Estimated by a model fitted to DFT

SrPd2(110)/NbIr(110) / ML-predicted r2SCAN+rVV10 / work of separation 3.26 J/m2
FePt(001)/Ir(100) / ML-predicted r2SCAN+rVV10 / work of separation 7.35 J/m2
Sr3GeO(100)/Rb2PtCl6(110) / ML-predicted r2SCAN+rVV10 / work of separation 1.57 J/m2
Cu(110)/Ni3Se2(01-12) / ML-predicted r2SCAN+rVV10 / work of separation 1.95 J/m2
Mo5Si3(110)/Ba2ZnBi2(010) / ML-predicted r2SCAN+rVV10 (remark: this method failed a lab check: work of separation) / work of separation 1.33 J/m2
ZrIr3(100)/cubic ZnS(100) / ML-predicted r2SCAN+rVV10 (remark: this method failed a lab check: work of separation) / work of separation 2.9 J/m2
MgAu(111)/NaF(100) / ML-predicted r2SCAN+rVV10 (remark: this method failed a lab check: work of separation) / work of separation 0.55 J/m2
Pm-3m TmAu(110) on P63mc GaN(11-20) / ML-predicted r2SCAN+rVV10 (remark: this method failed a lab check: work of separation) / work of separation 2.15 J/m2
SrZn2P2(0001)/Li2Te(111) / ML-predicted r2SCAN+rVV10 / work of separation 0.56 J/m2
HoMg(100)/Ca3Ti2O7(100) / ML-predicted r2SCAN+rVV10 (remark: this method failed a lab check: work of separation) / work of separation 2.13 J/m2
NbTe2(20-1)/LaN(100) / ML-predicted r2SCAN+rVV10 (remark: this method failed a lab check: work of separation) / work of separation 0.85 J/m2
K(110) on Na2O(110) (antifluorite structure) / ML-predicted r2SCAN+rVV10 (remark: this method failed a lab check: a work of adhesion's change between two substrates) / work of separation 0.46 J/m2
I-42d CuInSe2(110) on Pnma LaScO3(100) / ML-predicted r2SCAN+rVV10 / work of separation 1.08 J/m2
GaSb(110)/cubic C(111) / ML-predicted r2SCAN+rVV10 / work of separation 2.86 J/m2
P63/mmc Re(0001) on I-4 Ni3P(110) / ML-predicted r2SCAN+rVV10 / work of separation 3.71 J/m2
P6/mmm TiB2(10-12) on Pm-3m LaSn3(100) / ML-predicted r2SCAN+rVV10 / work of separation 2.47 J/m2
I-42d AgInSe2(101) on Pna21 ZnCl2(010) / ML-predicted r2SCAN+rVV10 / work of separation 0.53 J/m2
Ti3AlN(110)/Zr5Al3C(10-11) / ML-predicted r2SCAN+rVV10 / work of separation 3.73 J/m2
HoHg(110)/Ti(0001) / ML-predicted r2SCAN+rVV10 / work of separation 2.96 J/m2
Pm-3m YB6(110) on Pnma Cr3C2(101) / ML-predicted r2SCAN+rVV10 / work of separation 4.09 J/m2
V5Si3(101)/Na(110) / ML-predicted r2SCAN+rVV10 / work of separation 1.39 J/m2
cubic La(100)/LaSn3(100) / ML-predicted r2SCAN+rVV10 / work of separation 2.3 J/m2
Fm-3m Cu(110) on R-3c Ba3W2O9(01-12) / ML-predicted r2SCAN+rVV10 (remark: this method failed a lab check: work of separation) / work of separation 0.76 J/m2
WP2(010)/LuS(100) / ML-predicted r2SCAN+rVV10 / work of separation 1.95 J/m2